CoB2 (space group Pm-3m) was studied in ML-DFT (r2SCAN), where its Drude plasma frequency equals 5.75 eV.
monoclinic V₂Nb₃Mg₄ (space group C2/m, No. 12) was studied in ML-DFT (r2SCAN), where its Drude plasma frequency equals 2.66 eV.